Rough figures, taken from calculations and perturbed at random.

Estimated migration barrier (within the (0 0 1) plane) for Cu interstitial migration in lanthanum oxide (P-3m1, hexagonal, q=+1) (approximate DFT-r2SCAN): 0.53 eV.
Method: approximate DFT-HSE06; property: migration barrier (in all three dimensions); structure: O interstitial migration in cadmium telluride (q=0); value: 1.56 eV.
The approximate DFT-HSE06 number for the migration barrier (within the (0 0 1) plane) of B interstitial migration in lanthanum oxide (P-3m1, hexagonal, q=+3) (remark: The lowest form's or the saddle's largest moves, in the smaller cell and then in HSE06, add up to over 0.8 Å, so HSE06's value is less sure) is about 1.21 eV.
The short answer is that the approximate DFT-HSE06 migration barrier (in all three dimensions) for Pt interstitial migration in zinc selenide (q=0) is about 0.8 eV.
For Ge interstitial migration in calcium fluoride (Fm-3m, fluorite-type, q=0), the migration barrier (in all three dimensions) expected from approximate DFT-HSE06 is about 0.45 eV.
The approximate DFT-HSE06 data give the migration barrier (within the (0 0 1) plane) for Co interstitial migration in lithium tantalate (R3c, rhombohedral, q=+1, unpaired electrons: 2) as about 0.88 eV.
Approximate DFT-HSE06 puts the migration barrier (in all three dimensions) for vanadium interstitial migration in yttrium oxide (Ia-3, bixbyite, q=+2, unpaired electrons: 3) at 2.4 eV.
Here the migration barrier (along [0 0 1]) for La interstitial migration in zirconium silicate (I41/amd, zircon-type, q=+3) (remark: In r2SCAN a form with the displaced host atom further from the guest, or the host further rearranged, lies up to 0.2 eV below the lowest compact form) is given by approximate DFT-r2SCAN as about 1.79 eV.
Result for S interstitial migration in YAG (Ia-3d, garnet, q=-2) (remark: r2SCAN's barrier changed by +0.52 eV from the smaller supercell to the larger, so it may not be converged in the cell's size; In r2SCAN a form with the displaced host atom further from the guest, or the host further rearranged, lies up to 0.4 eV below the lowest compact form), approximate DFT-HSE06 level, migration barrier (along [1 -1 -1]): about 2.53 eV.
Here the migration barrier (within the (0 0 1) plane) for Ti interstitial migration in tungsten diselenide (P63/mmc, bulk 2H, q=+1, unpaired electrons: 3) is given by approximate DFT-r2SCAN as about 0.8 eV.
Note that the approximate DFT-r2SCAN migration barrier (in all three dimensions) for Co-vacancy-assisted migration of Co-site Pd in cobalt (P63/mmc, hcp) is 0.88 eV.
The table lists the approximate DFT-r2SCAN migration barrier (in all three dimensions) for Sn interstitial migration in indium phosphide (q=+2) as 1.0 eV.
Within the approximate DFT-HSE06 approximation, the migration barrier (in all three dimensions) for Ti-vacancy-assisted migration of Ti-site Sc in titanium dioxide (P42/mnm, rutile, q=-5) (remark: The guest and the vacancy have formal charges of one sign, so they may repel, and be kept together only by the definition) takes the value 2.6 eV.
In the approximate DFT-HSE06 description of H interstitial migration in zinc sulfide (F-43m, zinc-blende, q=+1), the migration barrier (in all three dimensions) is about 0.64 eV.
For O-vacancy-assisted migration of O-site S in lanthanum oxide (P-3m1, hexagonal, q=+2), the approximate DFT-HSE06 migration barrier (within the (0 0 1) plane) is about 0.82 eV.
